Machine-learning estimates, not calculations

## rutile SnO2, N substituting for O paired with a Sr atom occupying a Sn site
ML-HSE06 results
binding energy with the Fermi level at mid-gap: 1.44 eV